Values estimated by a neural network (not first-principles results):

ML-r2SCAN+rVV10 gives amorphous SiBLiOxNy (Si:B:Li = 55:37:8, O:N = 54:46) (remark: a learned potential made the glass) a formation energy of -1.89 eV/atom.
ML-DFT-r2SCAN gives the (0001) surface of Hg3InSe4 (P3m1) a surface energy of 0.11 J/m².
ML-DFT-r2SCAN predicts that monoclinic Li4HgBi3 (C2/m) (remark: without LO-TO splitting) has a highest zone-center phonon frequency of 309 cm⁻¹.
ML-r2SCAN+rVV10 with HSE06 band edges predicts that P-3m1 ZrS2(0001) on Pnna SnWO4(010) has a valence offset (film less substrate) of -0.84 eV.
ML-r2SCAN+rVV10 gives amorphous Ti0.87Pb0.13O1.87 (remark: a learned potential made the glass) a Young's modulus of 103 GPa.
ML-HSE06 with spin–orbit coupling gives the interface of Ga0.6875In0.3125As with ZnSe0.625S0.375 (substrate: GaAs(110)) (remark: this method failed a lab check) a hole barrier from the first layer into the second of 1.25 eV.
ML-DFT-r2SCAN gives AgNiSe2 (P63/mmc) a shear modulus of 16.5 GPa.
ML-HSE06 with spin–orbit coupling gives Zn0.875Mg0.125Se/Ge on GaAs(110) (remark: this method failed a lab check) an electron barrier from the first layer into the second of -0.08 eV.
ML-DFT-HSE06 gives cubic Sc2CrS4 (Fd-3m) an estimated band gap of 0.00 eV.
ML-DFT-r2SCAN predicts that C solute in Pt at 400 K has a free energy of segregation to grain boundaries of -0.40 eV.
ML-DFT-r2SCAN gives the (100) face of monoclinic CsHgAlTe3 (C2/c) a surface energy of 0.14 J/m².
ML-r2SCAN with HSE06's shift predicts that amorphous PBaOxNy (P:Ba = 90:10, O:N = 73:27) (remark: a learned potential made the glass; this method failed a lab check) has an estimated Tauc gap of 5.88 eV.